Within ML-r²SCAN+rVV10, CdAsP (C2) is found to have an isotropic average of the lattice thermal conductivity tensor at 300 K without isotopic disorder (phonon Boltzmann equation, r2SCAN meta-GGA) of 4.0 W/(m K).

BaLaNbO5 (P3) was studied in ML-r²SCAN, where its isotropic average of the lattice thermal conductivity tensor at 300 K without isotopic disorder (phonon Boltzmann equation, r2SCAN meta-GGA) equals 1.66 W/(m K).

Within ML-r²SCAN, Ag2ZnSiTeS3 (Cm) is found to have an isotropic average of the lattice thermal conductivity tensor at 300 K without isotopic disorder (phonon Boltzmann equation, r2SCAN meta-GGA) of 0.88 W/(m K).

Within ML-r²SCAN, SrCaFeO3Cl (P4/nmm) (calculated at 300 K) is found to have an isotopically pure κph of 2.93 W/(m K).

LuAl3S6 (R3) was studied in ML-r²SCAN, where its isotropic average of the lattice thermal conductivity tensor at 300 K without isotopic disorder (phonon Boltzmann equation, r2SCAN meta-GGA) equals 4.1 W/(m K).

Within ML-r²SCAN+rVV10, ordered Mg0.5Hg0.5O (P-4m2) is found to have an isotropic average of the lattice thermal conductivity tensor at 300 K without isotopic disorder (phonon Boltzmann equation, r2SCAN meta-GGA) of 7.3 W/(m K).

Within ML-r²SCAN+rVV10, MgIn2SnAs4 (I-42m) (at 300 K) is found to have an isotopically pure κph of 13.2 W/(m K).

Within ML-r²SCAN, CuCaB12O8N8 (C2) (temperature: 300) is found to have an isotropic average of the lattice thermal conductivity tensor at 300 K without isotopic disorder (phonon Boltzmann equation, r2SCAN meta-GGA) of 8.7 W/(m K).